# Estimates from a network trained on simulations (not first-principles results)

ML-r2SCAN meta-GGA predicts that the (11-20) face of rhombohedral Li$_4$Al$_3$NbO$_8$ (space group R3m) (from the bulk band edges) has an ionization energy of 3.32 eV.
ML-r2SCAN meta-GGA gives the (10-11) face of trigonal Ca$_2$Mg$_4$Ta$_2$O$_{17}$ (space group P-31m) (from the bulk band edges) an ionization energy of 5.88 eV.
ML-r2SCAN meta-GGA predicts that the (021) face of orthorhombic Ga$_2$GeO$_5$ (space group Cmcm) (from the bulk band edges) has an ionization energy of 7.82 eV.
ML-HSE06 hybrid DFT predicts that the (111) face of monoclinic Rb$_2$UCr$_2$RhO$_{12}$ (space group P2$_1$/c) (from the bulk band edges) has an ionization energy of 7.36 eV.
ML-HSE06 hybrid DFT gives the (001) face of orthorhombic RbFeSe$_2$ (space group Immm) (from the bulk band edges) an ionization energy of 4.56 eV.
ML-HSE06 hybrid DFT predicts that the (100) face of cubic Mg$_{31}$ZnO$_{32}$ (space group Pm-3m) (from the bulk band edges) has an ionization energy of 5.77 eV.
ML-HSE06 hybrid DFT gives the (010) face of orthorhombic Sc$_2$SiF$_6$ (space group Fmmm) (from the bulk band edges) an ionization energy of 4.77 eV.
ML-r2SCAN+rVV10 gives the (110) face of orthorhombic ordered GeSe$_{0.5}$S$_{0.5}$ (space group Pmc2$_1$) (from the bulk band edges) an ionization energy of 5.28 eV.
ML-r2SCAN+rVV10 gives the (10-11) surface of Cd7TeO10 (space group P63/mcm) (from the bulk band edges) an ionization energy of 5.95 eV.
ML-HSE06 hybrid DFT predicts that the (110) face of monoclinic MnSc$_2$Cl$_6$ (space group C2/c) (from the bulk band edges) has an ionization energy of 5.75 eV.
ML-r2SCAN+U gives the (10-11) surface of Ba3NiAs2O9 (space group P63/mmc) (from the bulk band edges) an ionization energy of 5.27 eV.
ML-r2SCAN+rVV10 predicts that the (100) surface of La(CH4ON2)Au·H2O (space group C2) (from the bulk band edges) has an ionization energy of 4.56 eV.